Estimates for ideal, clean interfaces

ML-estimated r²SCAN+rVV10 run on NiSi (001) grown on Pd2Si (10-10) finished: ideal work of separation (W_sep) = 3.1 J/m2
ML-estimated r²SCAN+rVV10 run on Sn (101) grown on LiNbO2 (0001) (remark: this method failed a lab check: work of separation) finished: ideal work of separation (W_sep) = 0.8 J/m2
ML-estimated r²SCAN+rVV10 run on PdCoO2 (01-15) grown on Co2MnAl (100) finished: ideal work of separation (W_sep) = 3.9 J/m2
ML-estimated r²SCAN+rVV10 run on Pnnm RuAs2(101) on P-4m2 CdZnTe2(001) [zincblende (100)] finished: ideal work of separation (W_sep) = 1.1 J/m2
ML-estimated r²SCAN+rVV10 run on K2PdCl4 (100) grown on NaErS2 (0001) finished: ideal work of separation (W_sep) = 0.8 J/m2
ML-estimated r²SCAN+rVV10 run on BiOI (001) grown on CsBr (100) finished: ideal work of separation (W_sep) = 0.1 J/m2
ML-estimated r²SCAN+rVV10 run on ZrTe2 (0001) grown on TiIr3 (111) finished: ideal work of separation (W_sep) = 1.4 J/m2
ML-estimated r²SCAN+rVV10 run on TaSe3 (10-1) grown on SrZn2As2 (0001) (remark: this method failed a lab check: work of separation) finished: ideal work of separation (W_sep) = 0.3 J/m2
ML-estimated r²SCAN+rVV10 run on Fe3O4 (100) grown on t-HfO2 (001) (remark: this method failed a lab check: work of separation) finished: ideal work of separation (W_sep) = 1.2 J/m2
ML-estimated r²SCAN+rVV10 run on K2Te (111) grown on hexagonal CdS (11-20) finished: ideal work of separation (W_sep) = 0.4 J/m2
ML-estimated r²SCAN+rVV10 run on V5Si3 (110) grown on Pd (111) finished: ideal work of separation (W_sep) = 5 J/m2
ML-estimated r²SCAN+rVV10 run on cubic CdS (110) grown on Rb2O (111) finished: ideal work of separation (W_sep) = 0.4 J/m2